compound  space group  method  estimated slope of the minimum direct gap vs. ln(V/V0) [eV]
TaMg4N4  P-1  ML-DFT-r2SCAN  -0.83
AlRhO3  P-1  ML-DFT-r2SCAN  -2.62